In addition, the ML-estimated Debye temperature Θ_D of CeCu0.75CdPd0.25 is 230 kelvins.
In addition, the ML-estimated Debye temperature Θ_D of InSb12Os4 is 250 kelvins.
In addition, the ML-estimated Debye temperature Θ_D of Hf1.61Ni2Sn1.39 is 320 kelvins.
In addition, the ML-estimated Debye temperature Θ_D of Nb0.8Ir0.01Co0.99Sb (space group F-43m) is 360 kelvins.